Values estimated by a neural network for known or invented materials (not calculations)

We ran ML-GGA-PBEsol on HfSc$_5$(211) surface (#2) and found that its WF is 3.5 eV.